According to ML-r²SCAN, amorphous Fe66P21Nb8B5 (remark: a learned potential made the glass) has a mass density (ρ) of 7.10 g/cm³. At the ML-r²SCAN+rVV10 level, amorphous Ge0.67Zr0.33O2 (remark: a learned potential made the glass) shows a mass density (ρ) of 4.41 g/cm³. According to ML-r²SCAN+rVV10, amorphous Hf64Mo36 oxynitride with 39% N (remark: a learned potential made the glass) has a mass density (ρ) of 8.37 g/cm³. At the ML-r²SCAN+rVV10 level, amorphous Al0.84Ta0.06La0.05Hf0.05O1.585 (remark: a learned potential made the glass) shows a mass density (ρ) of 4.25 g/cm³. At the ML-r²SCAN+rVV10 level, amorphous Mg0.47Nb0.33Ge0.2O1.695 (remark: a learned potential made the glass) shows a mass density (ρ) of 4.20 g/cm³. According to ML-r²SCAN+rVV10, amorphous Hf0.36La0.27Ti0.18Nb0.19O1.96 (remark: a learned potential made the glass) has a mass density (ρ) of 6.66 g/cm³. At the ML-r²SCAN+rVV10 level, amorphous Ag15Ge7Se67Te11 (remark: a learned potential made the glass) shows a mass density (ρ) of 5.32 g/cm³. According to ML-r²SCAN+rVV10, amorphous Zr0.6La0.2Hf0.2O1.9 (remark: a learned potential made the glass) has a mass density (ρ) of 6.43 g/cm³. At the ML-r²SCAN+rVV10 level, amorphous Se88Ta12 (remark: a learned potential made the glass) shows a mass density (ρ) of 4.77 g/cm³. According to ML-r²SCAN, amorphous Co20Ni58P22 (remark: a learned potential made the glass) has a mass density (ρ) of 8.07 g/cm³. At the ML-r²SCAN level, amorphous B45Ni55 (remark: a learned potential made the glass) shows a mass density (ρ) of 7.33 g/cm³. At the ML-r²SCAN+rVV10 level, amorphous Ta0.55Si0.23W0.22O2.495 (remark: a learned potential made the glass) shows a mass density (ρ) of 5.78 g/cm³. At the ML-r²SCAN+rVV10 level, amorphous Si0.63Al0.25P0.12O1.935 (remark: a learned potential made the glass) shows a mass density (ρ) of 2.32 g/cm³. According to ML-r²SCAN+rVV10, amorphous Al33Se21Te46 (remark: a learned potential made the glass) has a mass density (ρ) of 4.55 g/cm³. According to ML-r²SCAN+rVV10, amorphous Ti79Si21 oxide (remark: a learned potential made the glass) has a mass density (ρ) of 3.49 g/cm³. At the ML-r²SCAN+rVV10 level, amorphous Al0.58Si0.27Ge0.15O1.71 (remark: a learned potential made the glass) shows a mass density (ρ) of 3.10 g/cm³.